Estimated by a model fitted to DFT

Crystal, Theory, Remark, Result
interface between Y (0001) and N-terminated Ti₃AlN (111) (antiperovskite structure), estimated r2SCAN+rVV10, "this method has passed no lab check, and failed one on pairs that react", work of interfacial separation per unit area 3.11 J/m^2
cubic ZnSe (110) covered by orthorhombic KCuO₂ (110), estimated r2SCAN+rVV10, -, interface separation energy 0.45 J/m^2
P-6m2 MoC(10-10) on P4132 Nb3Al2C(100), estimated r2SCAN+rVV10, -, interface separation energy 4.32 J/m^2
tetragonal CuBSe₂ (101) covered by orthorhombic SrNbO₃ (100), estimated r2SCAN+rVV10, this method failed a lab check: work of separation, interface separation energy 1.42 J/m^2
cubic YNiBi (110) covered by cubic Cu (100), estimated r2SCAN+rVV10, this method failed a lab check: work of separation, interface separation energy 2.34 J/m^2
hexagonal WC (101̄1) covered by orthorhombic NiGe (011), estimated r2SCAN+rVV10, -, interface separation energy 3.1 J/m^2
tetragonal BAsO₄ (100) covered by rhombohedral Ni₃C (101̄4), estimated r2SCAN+rVV10, this method failed a lab check: work of separation, interface separation energy 1.98 J/m^2
F-43m GaAs(111)B on P-3m1 Pr2O3(0001), estimated r2SCAN+rVV10, -, interface separation energy 1.1 J/m^2
tetragonal BaTiO₃ (100) covered by cubic V₃Si (100), estimated r2SCAN+rVV10, this method failed a lab check: work of separation, interface separation energy 2.56 J/m^2
tetragonal Sn (101) covered by cubic Mo (110), estimated r2SCAN+rVV10, -, interface separation energy 3 J/m^2
cubic AcH₂ (110) covered by cubic Cu (100), estimated r2SCAN+rVV10, -, interface separation energy 1.56 J/m^2
cubic Ir (111) covered by orthorhombic PtGe₂ (010), estimated r2SCAN+rVV10, -, interface separation energy 3.3 J/m^2
cubic Ti₃AlC (110) covered by orthorhombic Nb₃B₄ (001), estimated r2SCAN+rVV10, -, interface separation energy 4.52 J/m^2
cubic MgS (100) covered by cubic Sr₃SnO (100), estimated r2SCAN+rVV10, this method failed a lab check: work of separation, interface separation energy 1.13 J/m^2
P4/mcc NbTe4(100) on Fm-3m TbTe(100), estimated r2SCAN+rVV10, -, interface separation energy 0.85 J/m^2
Cmcm HfGe2(010) on Fm-3m PtSn2(110), estimated r2SCAN+rVV10, -, interface separation energy 1.93 J/m^2
hexagonal WC (112̄0) covered by cubic Pd (111), estimated r2SCAN+rVV10, -, interface separation energy 4.52 J/m^2
tetragonal Hf₃Si₂ (110) covered by hexagonal Hf (101̄1), estimated r2SCAN+rVV10, -, interface separation energy 4.63 J/m^2
tetragonal AlInAs₂ (112) [zincblende (110)] covered by cubic CuS₂ (110), estimated r2SCAN+rVV10, this method failed a lab check: work of separation, interface separation energy 1.1 J/m^2
interface between Cr (110) and B-terminated VB₂ (0001) (aluminium diboride structure), estimated r2SCAN+rVV10, "this method has passed no lab check, and failed one on pairs that react", work of interfacial separation per unit area 5.26 J/m^2
rhombohedral AgInO₂ (011̄2) covered by cubic ZrC (100), estimated r2SCAN+rVV10, this method failed a lab check: work of separation, interface separation energy 2.02 J/m^2
hexagonal AlTi₄N₃ (0001) covered by cubic Al (110), estimated r2SCAN+rVV10, -, interface separation energy 3.86 J/m^2
cubic Pd (111) covered by orthorhombic SrRuO₃ (100), estimated r2SCAN+rVV10, -, interface separation energy 2.34 J/m^2
tetragonal Zr₃Te (101) covered by tetragonal Sn (101), estimated r2SCAN+rVV10, -, interface separation energy 2.16 J/m^2